compound & space group & system & theory & remark & result \\
\hline
ordered Ta$_{0.5}$Nb$_{0.5}$O$_2$F(010) surface & No. 62 & from the bulk band edges & ML-r²SCAN+rVV10 & - & ionization potential 8.90 eV \\
NiAl(110) on Sc2Si2O7(110) (thortveitite structure) & - & - & ML-r²SCAN+rVV10 & this method failed a lab check & work of separation 0.74 J/m² \\
melt-quenched amorphous Hf$_{0.72}$Lu$_{0.28}$O$_{0.744}$N$_{0.744}$ & - & - & ML-r²SCAN+rVV10 & a learned potential made the glass & density 9.96 g/cm³ \\
ZnAl4Hf(AsO4)6 & Imm2 & - & ML-r2SCAN & - & shear modulus 76 GPa \\
ordered Mg$_{0.25}$Cd$_{0.25}$Zn$_{0.5}$Se(110) surface & No. 12 & - & ML-RPBE & - & adsorption energy of O by RPBE 1.61 eV \\
BaHf$_3$Sc$_{15}$CoP$_2$Rh & No. 119 & - & ML-r2SCAN & - & plasma frequency 1.36 eV \\
RuYbAsO & P4/nmm & - & ML-HSE06 & - & estimated band gap 0.00 eV \\
BaNi$_3$P$_7$ & No. 44 & - & ML-r2SCAN & - & formation energy -0.53 eV per atom \\
Sr$_6$HN$_4$ & No. 63 & - & ML-r2SCAN & - & bulk modulus 51.7 GPa \\
Sr$_2$SnS$_4$ & No. 36 & - & ML-r²SCANh & without LO-TO splitting & highest zone-center phonon frequency 365 cm⁻¹ \\
RbGaGe(112) surface & No. 129 & - & ML-r2SCAN & - & work function 2.65 eV \\
Ce(001) on PbO(001) (litharge structure) & - & - & ML-r²SCAN+rVV10 with HSE06 band edges & - & electron barrier 0.27 eV \\